Machine-learning estimates, not calculations

| Crystal | Symmetry | Case | Theory | Remark | Result |
|---|---|---|---|---|---|
| C-type Y2O3 | - | defect pair of interstitial O and a P atom occupying an Y lattice site | ML-predicted HSE06 | shallow levels aren't counted | transition level above valence band (+2/0) 1.43 eV |
| cubic Sc2O3 | - | defect pair of a W atom occupying a Sc lattice site and a Ge atom occupying a Sc lattice site | ML-HSE06 | shallow levels aren't counted | transition level above valence band (-3/-4) 5.67 eV |
| quartz-type GeO2 | - | defect pair of Mn at an interstitial site and an Ag atom occupying a Ge lattice site | ML-estimated HSE06 | shallow levels aren't counted | transition level above valence band (-1/-2) 3.52 eV |
| wurtzite BeO | P63mc | defect pair of a W atom occupying a Be lattice site and an O-on-Be antisite | surrogate HSE06 | shallow levels aren't counted | transition level above valence band (-1/-2) 6.7 eV |
| wurtzite AlN | P63mc | defect pair of Co at an interstitial site and a Cl atom occupying a N lattice site | surrogate HSE06 | shallow levels aren't counted | transition level above valence band (0/-1) 5.32 eV |
| rock-salt MgO | - | defect pair of Cl at an interstitial site and a N atom occupying an O lattice site | ML-estimated HSE06 | shallow levels aren't counted | transition level above valence band (+2/+1) 0.69 eV |
| fluorite CaF2 | - | defect pair of Mn at an interstitial site and Be at an interstitial site | ML-estimated HSE06 | shallow levels aren't counted | transition level above valence band (+2/+1) 6.38 eV |
| 3C-GaP | - | defect pair of the Ga vacancy and a Sc atom occupying a Ga lattice site | surrogate HSE06 | shallow levels aren't counted | transition level above valence band (0/-1) 0.5 eV |
| cuprite (Cu2O) | - | defect pair of a Sc atom occupying a Cu lattice site and a Cl atom occupying an O lattice site | surrogate HSE06 | shallow levels aren't counted | transition level above valence band (+2/+1) 0.11 eV |
| tetragonal rutile SnO2 | - | defect pair of F at an interstitial site and a Fe atom occupying a Sn lattice site | ML-predicted HSE06 | shallow levels aren't counted | transition level above valence band (+1/0) 0.97 eV |
| HfZrO4 | Pc | As on Zr's site next to W on Zr's site, an ordered alloy | ML-estimated HSE06 | shallow levels aren't counted | transition level above valence band (-3/-4) 5.12 eV |
| hexagonal GaN | - | defect pair of a Na atom occupying a Ga lattice site and a Cd atom occupying a Ga lattice site | estimated HSE06 | shallow levels aren't counted | transition level above valence band (+1/0) 0.1 eV |
| c-In2O3 | - | defect pair of a Ca atom occupying an In lattice site and a Be atom occupying an In lattice site | ML-predicted HSE06 | shallow levels aren't counted | transition level above valence band (0/-1) 1.51 eV |
| Si-I | - | defect pair of vanadium at an interstitial site and substitutional Sn | ML-HSE06 | shallow levels aren't counted | transition level above valence band (+2/+1) 0.4 eV |
| molybdenite (MoS2) | P63/mmc | defect pair of a Zn atom occupying a Mo lattice site and a Si atom occupying a Mo lattice site | ML-estimated HSE06 | shallow levels aren't counted | transition level above valence band (-2/-3) 1.19 eV |
| HfO2 | Pca21 | La on Hf's site next to W on Hf's site | estimated HSE06 | shallow levels aren't counted | transition level above valence band (0/-1) 3.69 eV |
| α-Ge | - | defect pair of Cr at an interstitial site and substitutional vanadium | estimated HSE06 | shallow levels aren't counted | transition level above valence band (+1/0) 0.43 eV |
| sphalerite (ZnS) | - | defect pair of the Zn vacancy and a C atom occupying a S lattice site | ML-predicted HSE06 | shallow levels aren't counted | transition level above valence band (+3/+2) 0.13 eV |
| wurtzite ZnO | - | defect pair of a Zr atom occupying a Zn lattice site and a P atom occupying an O lattice site | estimated HSE06 | shallow levels aren't counted | transition level above valence band (+3/+2) 0.16 eV |
| 4H-SiC | P63mc | O on C's site next to Sn on Si's site | ML-HSE06 | shallow levels aren't counted | transition level above valence band (+1/0) 1.96 eV |
| hexagonal BN | - | defect pair of a Sc atom occupying a B lattice site and an As atom occupying a N lattice site | surrogate HSE06 | shallow levels aren't counted | transition level above valence band (+3/+2) 0.32 eV |
| monoclinic Ga2O3 | - | defect pair of a Mo atom occupying a Ga lattice site and a C atom occupying an O lattice site | surrogate HSE06 | shallow levels aren't counted | transition level above valence band (+4/+3) 1.63 eV |
| ZB GaAs | - | defect pair of a P atom occupying a Ga lattice site and a Mg atom occupying a Ga lattice site | ML-predicted HSE06 | shallow levels aren't counted | transition level above valence band (0/-1) 1.1 eV |
| 2H-WSe2 | - | defect pair of Cl at an interstitial site and a Fe atom occupying a W lattice site | estimated HSE06 | shallow levels aren't counted | transition level above valence band (+1/-1) 0.59 eV |